Q: What does ML-r2SCAN meta-GGA give for YAgN2 (P4/nmm)?
A: The unscreened free-electron (Drude) plasma energy is 4.0 eV.

Task: estimate the ML-r2SCAN meta-GGA result for BaPt7Sb2P2 (I4/mmm).
Answer: unscreened free-electron (Drude) plasma energy 4.0 eV

Task: estimate the ML-r2SCAN meta-GGA result for Sr2MgAu3Ga4 (P-4m2).
Answer: unscreened free-electron (Drude) plasma energy 5.4 eV

Q: What does ML-r²SCAN+rVV10 give for Pt2ZrSe4 (P63/mmc)?
A: The unscreened free-electron (Drude) plasma energy is 2.8 eV.

Q: What does ML-r2SCAN meta-GGA give for Ti4MoRh3 (I4/mmm)?
A: The unscreened free-electron (Drude) plasma energy is 3.7 eV.

Q: What does ML-r2SCAN meta-GGA give for V2NbIr (P4/mmm)?
A: The unscreened free-electron (Drude) plasma energy is 4.6 eV.

Q: What does ML-r²SCAN+rVV10 give for La2AgBi (P4/mmm)?
A: The unscreened free-electron (Drude) plasma energy is 3.3 eV.

Q: What does ML-r2SCAN meta-GGA give for La3TaN4 (Cmmm)?
A: The unscreened free-electron (Drude) plasma energy is 4.3 eV.

Task: estimate the ML-r2SCAN meta-GGA result for HoLa2RuC4 (C2/m).
Answer: unscreened free-electron (Drude) plasma energy 3.1 eV

Q: What does ML-r2SCAN meta-GGA give for Ca4CuIn5 (P4/mmm)?
A: The unscreened free-electron (Drude) plasma energy is 5.6 eV.

Q: What does ML-r2SCAN meta-GGA give for Ti4V4Pt5 (I4/m)?
A: The unscreened free-electron (Drude) plasma energy is 2.4 eV.

Task: estimate the ML-r2SCAN meta-GGA result for Sc14Zn5Ge14MoRu7 (Amm2).
Answer: unscreened free-electron (Drude) plasma energy 2.1 eV

Q: What does ML-r2SCAN meta-GGA give for Ir14SnSb (P-6m2)?
A: The unscreened free-electron (Drude) plasma energy is 4.3 eV.

Q: What does ML-r2SCAN meta-GGA give for DyTiB4 (Pbam)?
A: The unscreened free-electron (Drude) plasma energy is 3.3 eV.

Q: What does ML-r2SCAN meta-GGA give for Sr4YCu5 (P4/mmm)?
A: The unscreened free-electron (Drude) plasma energy is 4.6 eV.

Q: What does ML-r2SCAN meta-GGA give for MgCu6Ag6 (Immm)?
A: The unscreened free-electron (Drude) plasma energy is 6.9 eV.